Estimated by a model fitted to DFT

P-421c Pd4Se(110) on Fddd TiSi2(111) | surrogate r2SCAN+rVV10 | work of separation: 3.77 J/m²
cubic MgPd(100) on hexagonal La(0001) | surrogate r2SCAN+rVV10 | work of separation: 3.14 J/m²
rhombohedral Bi4Se3(0001) on hexagonal WS2(0001) | surrogate r2SCAN+rVV10 (remark: this method failed a lab check: work of separation) | work of separation: 0.33 J/m²
fcc Rh(100) on rock-salt TbTe(100) | surrogate r2SCAN+rVV10 | work of separation: 3.06 J/m²
P4/mbm Nb3Si2(100) on P63/mmc Hf2S(10-10) | surrogate r2SCAN+rVV10 | work of separation: 2.89 J/m²
P2/c InTaO4(010) on Pa-3 MgTe2(100) | surrogate r2SCAN+rVV10 | work of separation: 1.05 J/m²
monoclinic TaAs2(20-1) on cubic Ag2O(100) | surrogate r2SCAN+rVV10 (remark: this method failed a lab check: work of separation) | work of separation: 2.18 J/m²
tetragonal Hf2Si(101) on bcc Nb(110) | surrogate r2SCAN+rVV10 | work of separation: 3.83 J/m²